Estimates for ideal, clean interfaces

P4/nmm HfSiS(001) on Pm-3m SrTiO3(100) by estimated r2SCAN+rVV10 (remark: this method failed a lab check: work of separation) => work of separation 0.5 J m⁻²
Fm-3m SrF2(110) on P42/mnm Bi2MgO6(110) by estimated r2SCAN+rVV10 => work of separation 0.81 J m⁻²